Approximate values from a learned model for known or invented materials (not simulated directly):

When La(001) on LiF(001) (rock salt structure) is calculated with ML-r²SCAN+rVV10 with HSE06 band edges, the electron barrier is 4.30 eV.

We ran ML-r²SCAN+U on tetragonal Bi2 Ce1 O4 Te1 (space group P4/mmm, No. 123) and found that its predicted band gap is 0.26 eV.

We ran ML-r2SCAN on monoclinic Bi3 Cr3 Sc2 Y1 (space group Pc, No. 7) and found that its mean linear thermal expansion at 300 K is 13.5 ppm/K.

We ran ML-r²SCAN+rVV10 on Ga2O3 (100) (C2/m)/SrHfO3 (101) (Pnma) (remark: this method failed a lab check) and found that its work of separation is 1.97 J/m².

When Ir (111) on top of LiF (001) (rock salt structure) is calculated with ML-r²SCAN+rVV10 (remark: this method failed a lab check), the work of separation is 0.42 J/m².

When orthorhombic Ag1 Ga1 S1 Te1 (space group I212121, No. 24) is calculated with ML-r²SCAN+rVV10, the formation energy is -0.42 eV/atom.

We ran ML-r2SCAN on hexagonal Au2 Ca3 In3 (space group P-62m, No. 189) and found that its predicted band gap is 0.00 eV.

When amorphous Ti86N14 is calculated with ML-r2SCAN (remark: a learned potential made the glass), the formation energy is -0.41 eV/atom.

We ran ML-r2SCAN on hexagonal C1 Li15 N5 Zr3 (21-31) (space group P-62m, No. 189) and found that its surface energy is 0.65 J/m2.

We ran ML-r²SCAN+U+rVV10 on V2CrIn2ClO8 (space group P-1) and found that its mean electron effective mass is 4.5 m_e.

When Pm-3m AuZn(111) on Pnma SrCaSn(001) is calculated with ML-r²SCAN+rVV10 (remark: this method failed a lab check), the work of separation is 1.93 J/m².

We ran ML-r²SCAN+rVV10 on orthorhombic Au1 S1 Tl1 (space group Pmma, No. 51) and found that its hole mass is 0.44 m_e.

We ran ML-r²SCAN+rVV10 on the neutral point defect Vac_B in monoclinic B1 Ge1 Nd2 (space group C2/m, No. 12) (at the B-rich extreme) and found that its formation energy is 1.77 eV.

When tetragonal Ca2 Fe1 N1 Sb1 (space group P42/mmc, No. 131) is calculated with ML-r2SCAN, the shear modulus is 45.4 GPa.

We ran ML-r2SCAN on hexagonal Nb3 Se6 Y1 (21-30) (space group P63/mcm, No. 193) (from the bulk band edges) and found that its ionization energy is 4.48 eV.

We ran ML-r²SCAN+rVV10 with HSE06 band edges on Ni3P (110) (I-4) on top of ZnSnAs2 (110) (I-42d) (remark: this method failed a lab check) and found that its electron barrier is 0.22 eV.